Within ML-r2SCAN+rVV10 on a learned potential's paths, Fᵢ migration in Ca₅FSb₃ (I4/mcm, tetragonal) (ion charge: -1, path: the easiest) is found to have a migration barrier of 0.67 eV.
Within ML-r2SCAN+U on a learned potential's paths, oxygen vacancy (v_O) diffusion in La₂NiO₆Sn (R3̄, rhombohedral) (ion charge: -2, path: the easiest) is found to have a migration barrier of 0.55 eV.
Within ML-HSE06 on a learned potential's paths, Ag migration by the vacancy mechanism in K2Ag2SnS4 (Fddd) (charge: 1, path: the easiest) is found to have a migration barrier of 0.81 eV.
Within ML-r2SCAN on a learned potential's paths, barium vacancy (v_Ba) diffusion in Ba₂O₆TiZr (Fm3̄m, cubic) (ion charge: 2, path: the easiest) is found to have a migration barrier of 4.69 eV.
Oxygen vacancy (v_O) diffusion in C₁₄H₁₆N₆O₄ (P2₁, monoclinic) (ion charge: -2, path: the easiest) was studied in ML-HSE06 on a learned potential's paths, where its migration barrier equals 1.11 eV.
Within ML-r2SCAN on a learned potential's paths, calcium vacancy (v_Ca) diffusion in CaCo₂P₂ (I4/mmm, tetragonal) (path: the easiest) is found to have a migration barrier of 2.62 eV.
Within ML-r2SCAN on a learned potential's paths, oxygen vacancy (v_O) diffusion in CaO (Cm, monoclinic) (ion charge: -2, path: the easiest) is found to have a migration barrier of 1.30 eV.
Sb migration by the vacancy mechanism in Mn2Cu3BiSbS7 (P-1) (charge: 1, path: the easiest) was studied in ML-HSE06 on a learned potential's paths, where its migration barrier equals 1.24 eV.
Brᵢ migration in Br₄Cs₂Pt (P4/mmm, tetragonal) (ion charge: -1, path: the easiest) was studied in ML-HSE06 on a learned potential's paths, where its migration barrier equals 0.63 eV.
Sb migration by the vacancy mechanism in InSbSe (P3m1) (charge: 3, path: the easiest) was studied in ML-r2SCAN on a learned potential's paths, where its migration barrier equals 0.79 eV.
Siᵢ migration in Cu₃Os₂Si₃ (Cmcm, orthorhombic) (path: the easiest) was studied in ML-r2SCAN on a learned potential's paths, where its migration barrier equals 0.93 eV.
Within ML-r2SCAN on a learned potential's paths, carbon vacancy (v_C) diffusion in C₂ScZr₃ (P3̄m1, trigonal) (path: the easiest) is found to have a migration barrier of 2.83 eV.
Sn migration by the interstitial mechanism in CuScSnS3 (Pnma) (charge: 2, path: the easiest) was studied in ML-r2SCAN+rVV10 on a learned potential's paths, where its migration barrier equals 0.49 eV.
Within ML-HSE06 on a learned potential's paths, O migration by the vacancy mechanism in Mg3Zn2O5 (C2/m) (charge: -2, path: the easiest) is found to have a migration barrier of 1.51 eV.
Siᵢ migration in Ni₃PtSi₄ (P2₁/m, monoclinic) (path: the easiest) was studied in ML-r2SCAN on a learned potential's paths, where its migration barrier equals 0.81 eV.
Gallium vacancy (v_Ga) diffusion in Bi₄Ga₆Mo₃O₂₂Te₂ (P2/c, monoclinic) (ion charge: 3, path: the easiest) was studied in ML-r2SCAN on a learned potential's paths, where its migration barrier equals 1.88 eV.